Crystal	Theory	Electron injection barrier [eV]
film of Be(0001) on KMgF$_3$(110) (cubic perovskite structure)	ML-r²SCAN+rVV10 with HSE06 band edges	3.46
film of Au(111) on SnO(001) (litharge structure)	ML-r²SCAN+rVV10 with HSE06 band edges	-0.30
film of Pb(111) on GeO$_2$(100) (rutile structure)	ML-r²SCAN+rVV10 with HSE06 band edges	-0.32
Al(001) on BeO(10−10) (wurtzite structure)	ML-r²SCAN+rVV10 with HSE06 band edges	4.64
Al(111) on ZrO2(001) (tetragonal zirconia structure)	ML-r²SCAN+rVV10 with HSE06 band edges	0.92
film of Rh(111) on ZrO$_2$(100) (polar orthorhombic hafnia structure)	ML-r²SCAN+rVV10 with HSE06 band edges	1.97
film of Fe(110) on Sr-terminated SrHfO$_3$(010) (orthorhombic perovskite structure)	ML-r²SCAN+rVV10 with HSE06 band edges	1.94
film of Re(0001) on WO$_3$(001) (monoclinic tungsten trioxide structure)	ML-r²SCAN+rVV10 with HSE06 band edges	0.21
film of Na(110) on LiTaO$_3$(11−20) (lithium niobate structure)	ML-r²SCAN+rVV10 with HSE06 band edges	0.43
TiN(001) on SiC(110) (zinc blende structure)	ML-r²SCAN+rVV10 with HSE06 band edges	0.57
film of Tl(0001) on AlF$_3$(01−12) (rhombohedral trifluoride structure)	ML-r²SCAN+rVV10 with HSE06 band edges	1.30
Ta(110) on Ga2O3(100) (β-gallia structure)	ML-r²SCAN+rVV10 with HSE06 band edges	0.18
film of Zr(0001) on CaCO$_3$(10−14) (calcite structure)	ML-r²SCAN+rVV10 with HSE06 band edges	2.39
Ce(001) on ScPO4(100) (zircon structure)	ML-r²SCAN+rVV10 with HSE06 band edges	1.38
film of Au(001) on LiGaO$_2$(010) (β-NaFeO2 structure)	ML-r²SCAN+rVV10 with HSE06 band edges	2.20
film of Fe(110) on TiO2-terminated SrTiO$_3$(001) (cubic perovskite structure)	ML-r²SCAN+rVV10 with HSE06 band edges	0.23